Surrogate-model predictions

* Imma NiFe2O4(100) [spinel (110)] on Pnma LaYO3(100): surrogate r²SCAN+rVV10 work of separation 2.8 J m-2
* CuZn(110) deposited on Ti-terminated Ti$_{5}$Si$_{3}$(0001) (Mn5Si3 structure): surrogate r²SCAN+rVV10 (remark: this method has passed no lab check, and failed one on pairs that react) work of separation 3.3 J m-2
* I4/mmm TiAl3(001) on P2/c GdTaO4(001): surrogate r²SCAN+rVV10 (remark: this method failed a lab check: work of separation) work of separation 1.9 J m-2
* FePt(101)/NbAs$_{2}$(20$\bar{1}$): surrogate r²SCAN+rVV10 work of separation 2.8 J m-2
* SrTl(100)/CdGeAs$_{2}$(100): surrogate r²SCAN+rVV10 (remark: this method failed a lab check: work of separation) work of separation 1.7 J m-2
* P63/mmc Ti(10-10) on Pbcn AlTaO4(010): surrogate r²SCAN+rVV10 (remark: this method failed a lab check: work of separation) work of separation 2.8 J m-2
* TiW(110) [bcc (110)]/Sn(100): surrogate r²SCAN+rVV10 work of separation 3 J m-2
* Fm-3m Cu(111) on Pnma Ni2Si(101): surrogate r²SCAN+rVV10 work of separation 3.5 J m-2
* Nb(110) on Sr-ended SrVO3(001) (cubic perovskite structure): surrogate r²SCAN+rVV10 (remark: this method has passed no lab check, and failed one on pairs that react) work of separation 1.8 J m-2
* FeAs$_{2}$(010)/CaPdF$_{6}$(11$\bar{2}$0): surrogate r²SCAN+rVV10 work of separation 1.9 J m-2
* Zr$_{2}$Si(101)/TiSe$_{2}$(0001): surrogate r²SCAN+rVV10 work of separation 1.7 J m-2
* Pt$_{2}$Ge(10$\bar{1}$0)/Zn(0001): surrogate r²SCAN+rVV10 work of separation 2.5 J m-2
* ZrSi$_{2}$(001)/IrO$_{2}$(100): surrogate r²SCAN+rVV10 work of separation 4.5 J m-2
* In(110)/NiS(02$\bar{2}$1): surrogate r²SCAN+rVV10 work of separation 1.2 J m-2
* CuAu$_{3}$(100)/NaInSe$_{2}$(10$\bar{1}$4): surrogate r²SCAN+rVV10 (remark: this method failed a lab check: work of separation) work of separation 1.1 J m-2
* Na(111)/HoHg(111): surrogate r²SCAN+rVV10 work of separation 1.2 J m-2
* ZrIr$_{3}$(100)/HfGeO$_{4}$(001): surrogate r²SCAN+rVV10 (remark: this method failed a lab check: work of separation) work of separation 2 J m-2
* Fe(111)/Lu(0001): surrogate r²SCAN+rVV10 work of separation 4 J m-2
* C2/c ZrMo2O8(20-1) on R-3m NaTmS2(0001): surrogate r²SCAN+rVV10 work of separation 0.6 J m-2
* Pbam Ru5Si3(010) on R-3m Ti5Al2C3(0001): surrogate r²SCAN+rVV10 work of separation 5 J m-2
* Sr$_{3}$GaN$_{3}$(0001)/MgCl$_{2}$(0001): surrogate r²SCAN+rVV10 work of separation 0.3 J m-2
* cubic NbN(100)/ε-GaSe(0001): surrogate r²SCAN+rVV10 (remark: this method failed a lab check: work of separation) work of separation 0.8 J m-2
* Na(110) deposited on W$_{5}$Si$_{3}$(101) (W5Si3 structure): surrogate r²SCAN+rVV10 (remark: this method has passed no lab check, and failed one on pairs that react) work of separation 1.5 J m-2
* Ti$_{3}$Ge(110)/AlN(10$\bar{1}$0): surrogate r²SCAN+rVV10 (remark: this method failed a lab check: work of separation) work of separation 2.7 J m-2